Estimates from a network trained on simulations for real and hypothetical materials (not first-principles results):

Task: estimate the ML-r2SCAN+rVV10 result for a (001)-oriented surface of BaP$_6$N$_{12}$H$_4$ [Fmm2, orthorhombic].
Answer: E$_{vac}$ − E$_{VBM}$ 5.47 eV

Q: What does ML-r2SCAN give for crystalline Hf$_3$AlC$_4$ in contact with amorphous SiO$_2$ (remark: a learned potential made the glass; this method failed a lab check)?
A: The effective work function (EWF) is 3.72 eV.